Within an ML model of the study of a defect (r2SCAN, against HSE06's band edges, with one trapped carrier's self-interaction removed), Zn on Be's site in BeSe (R3m) (remark: further charges may be stable) is found to have a defect's formation energy in mid-gap, under the growth that favours it of 0.18 eV.
A H interstitial defect in Rh2O3(II)-type gallium(III) oxide (at the defect's most favorable μ limit) was studied in ML-r2SCAN with HSE06 band edges (remark: further charges may be stable), where its formation energy with Fermi level in mid gap equals 0.53 eV.